Estimated by a model fitted to DFT

Formula; Space group; System; Method; Remark; Result
Hf0.5Zr0.5O2 in hafnia's polar orthorhombic form, with Hf and Zr in alternate (001) planes; -; Zr-on-O substitution and Ta occupying one Zr site on neighbouring sites; ML-estimated HSE06; -; pair binding energy (Ta_Zr(+1) + Zr_O(0) → Ta_Zr–Zr_O(+1)) 0.87 eV
θ-Al2O3; -; complex of fluorine substituting for oxygen and a Fe_Al substitution; ML-predicted HSE06; -; stabilization energy of the pair in F_O(+1) + Fe_Al(+1) → F_O–Fe_Al(+2) -0.54 eV
zircon (ZrSiO4); -; one Sb atom in place of a host Si atom and the Mo_Si substitutional defect on neighbouring sites; estimated HSE06; shallow levels aren't counted; +2/+1 thermodynamic level (from VBM) 3.49 eV
alpha-quartz SiO2; P3221; Ga on Si's site next to Y on Si's site; ML-predicted HSE06; shallow levels aren't counted; thermodynamic +1/0 level above the valence band 1.09 eV
Si; -; As_Si with a neighbouring V_Si with charge +1, diamond-cubic; ML-predicted r2SCAN; -; long-range migration barrier 1.37 eV
InGaZnO4; P2/m; S on O's site next to Zn on Ga's site, an ordered alloy; surrogate HSE06; -; energy lowering upon pairing, S_O(+4) + Zn_Ga(-1) → S_O–Zn_Ga(+3) 2.57 eV
rutile SnO2; -; 1NN complex of the Te_O substitutional defect with one Al atom in place of a host Sn atom; ML-HSE06; -; binding energy (positive if they attract) (Al_Sn(+1) + Te_O(+4) → Al_Sn–Te_O(+5)) 4.05 eV
anatase TiO2; I41/amd; Sr-on-Ti substitution next to Ag substituting for Ti; ML-estimated HSE06; -; charge-conserving binding energy for Ag_Ti(-1) + Sr_Ti(-2) → Ag_Ti–Sr_Ti(-3) 0.28 eV
beta-Ga2O3; C2/m; nearest-neighbor pair of substitutional yttrium on the gallium sublattice and calcium replacing a gallium atom; surrogate HSE06; shallow levels aren't counted; distance of the 0/-1 level below the conduction band 3.33 eV
cubic BN; -; Ru interstitial in charge state +2; ML-estimated r2SCAN; -; migration barrier 3.19 eV
4H-SiC; -; As on Si's site next to N on Si's site; estimated HSE06; -; fixed-charge binding energy (q = +2) -0.33 eV
zinc-blende CdTe; -; interstitial Br atoms in the -1 charge state; ML-predicted HSE06; -; kinetic barrier to long-range diffusion 0.84 eV
wurtzite AlN; P63mc; nearest-neighbour pair of Ba on the Al sublattice and the Sc_Al substitutional defect; surrogate HSE06; shallow levels aren't counted; E(+1/0) − E_VBM 1.06 eV
zinc-blende GaSb; -; single Ga vacancy and the S_Sb substitutional defect side by side; ML-predicted HSE06; -; stabilization energy of the pair in S_Sb(+1) + v_Ga(-1) → S_Sb–v_Ga(0) 0.84 eV
hexagonal La2O3; P-3m1; B on La's site next to interstitial vanadium (V, which isn't a vacancy); ML-DFT-HSE06; shallow levels aren't counted; (3+/5+) level relative to the valence band maximum 1.13 eV
wurtzite GaN; P63mc; nearest-neighbour configuration of P occupying one Ga site and the P-on-N substitution; surrogate HSE06; shallow levels aren't counted; +2/0 charge-state transition energy above the VBM 2.73 eV
zinc-blende GaAs; -; nearest-neighbour configuration of one Ca atom in place of a host Ga atom and one Mg atom in place of a host Ga atom; ML-estimated HSE06; -; complex binding energy for total charge -1 -0.01 eV
CuAu-I ordered InGaAs2; -; Sc substituting for In next to Na at a site normally held by Ga, an ordered alloy; estimated HSE06; -; binding energy for E_F pinned at the valence band's top 0.1 eV
zinc-blende InP; F-43m; Se at a site normally held by P next to interstitial Ni; ML-HSE06; -; binding energy with pair and constituents neutral 0.01 eV
HfO2; Pca21; complex of the Ti-on-Hf substitution and W substituting for Hf at nearest-neighbour separation; ML-estimated HSE06; shallow levels aren't counted; CBM-referenced depth of ε(-2/-4) 0.84 eV
diamond (C); -; Be on the C site paired with a Ru_C substitution; ML-HSE06; -; binding energy (positive if they attract) (Be_C(-1) + Ru_C(+2) → Be_C–Ru_C(+1)) 4.87 eV
zinc-blende ZnTe; -; nearest-neighbour configuration of S on the Te sublattice and Be at a site normally held by Zn; ML-estimated HSE06; -; complex binding energy with E_F at the valence band's top 0.01 eV
bixbyite In2O3; -; extra F atom between lattice sites next to Nb substituting for In; estimated HSE06; -; binding energy, neutral complex from neutral partners 2.63 eV
wurtzite ZnO; -; Si occupying one Zn site with C substituting for O as its nearest neighbour; estimated HSE06; shallow levels aren't counted; transition level for +1/0 relative to the VBM 2.51 eV
HfSiO4; I41/amd; +2 state of Fe atom at an interstitial site, zircon-type; estimated r2SCAN; -; hopping barrier for long-range diffusion 0.66 eV
SiGe, ordered as zinc blende (the real alloy is random); -; Ga on Si's site next to Se on Ge's site; ML-predicted HSE06; -; charge-conserving binding energy for Ga_Si(-1) + Se_Ge(+1) → Ga_Si–Se_Ge(0) 0.79 eV
LiTaO3; R3c; migration of interstitial Co, rhombohedral, charge +2; ML-predicted r2SCAN; -; diffusion barrier 1.8 eV
cubic Y2O3; Ia-3; vacancy of O next to interstitial vanadium (V, which isn't a vacancy); ML-predicted HSE; shallow levels aren't counted; ε(+1/0) − Ev 4.5 eV
ZrO2; P42/nmc; Fe migration by the interstitial mechanism, tetragonal, charge 0; ML-estimated r2SCAN; -; migration barrier 1.39 eV
zinc-blende GaP; -; complex of substitutional Sb on the Ga sublattice and an extra, interstitial Ni atom; estimated HSE06; -; energy lowering upon pairing, Sb_Ga(0) + Ni_i(0) → Sb_Ga–Ni_i(0) 0.33 eV
ZnS; F-43m; interstitially diffusing Ge in charge state +2, zinc-blende; ML-estimated r2SCAN; -; migration barrier 0.89 eV
rhombohedral LaAlO3; -; Sn substituting for Al paired with Sr replacing a La atom; estimated HSE06; -; charge-conserving binding energy for Sn_Al(+1) + Sr_La(0) → Sn_Al–Sr_La(+1) 0.03 eV